Machine-learning estimates for materials that may not exist (not first-principles results)

We ran ML-r2SCAN+rVV10 with HSE06 band edges on the CaO(100)/CaSc2O4(100) interface and found that its barrier height for holes going from CaO to CaSc2O4 is 0.24 eV.
When melt-quenched amorphous germanium-arsenic-tellurium (39 at.% Ge, 26 at.% As and 35 at.% Te) is calculated with ML-r2SCAN+D3 (remark: a learned potential made the glass), the energy of formation per atom is 0.08 eV per atom.
We ran ML-r2SCAN on NdSeF [P4/nmm] and found that its bulk modulus K is 94 GPa.
When melt-quenched amorphous Zr-La-Hf-O (cation ratio Zr:La:Hf = 68:27:5) is calculated with ML-r2SCAN (remark: a learned potential made the glass), the DC dielectric constant is 24.2.